Predictions of a model fitted to DFT (not simulated directly):

| Compound | Symmetry | Case | Functional | Result |
|---|---|---|---|---|
| Na₃WF₇ | Cm | calculated at 300 K | ML-r2SCAN | monoisotopic lattice thermal conductivity 1.3 W/m·K |
| Cu(PF₆)F | Imma | calculated at 300 K | ML-r2SCAN | monoisotopic lattice thermal conductivity 1.2 W/m·K |
| K3BiS3 | P213 | temperature: 300 | ML-r²SCAN+rVV10 | direction-averaged phonon thermal conductivity of the isotopically pure crystal at 300 K from the Boltzmann transport equation with r2SCAN 0.5 W/m·K |
| KH₂Br | Pmmn | calculated at 300 K | ML-r²SCAN+rVV10 | monoisotopic lattice thermal conductivity 1.2 W/m·K |
| Cu₃AgP₈ | P2₁/c | calculated at 300 K | ML-r²SCAN+rVV10 | monoisotopic lattice thermal conductivity 1.1 W/m·K |
| ordered Sn₀.₅Ge₀.₅Se₂ | P4̄2c | calculated at 300 K | ML-r²SCAN+rVV10 | monoisotopic lattice thermal conductivity 1.9 W/m·K |
| Sr2HfTeO6 | Fm-3m | at 300 K | ML-r²SCAN+U | monoisotopic lattice thermal conductivity 2.6 W/m·K |
| AgInSi₃O₈ | P1̄ | calculated at 300 K | ML-r2SCAN | monoisotopic lattice thermal conductivity 1.7 W/m·K |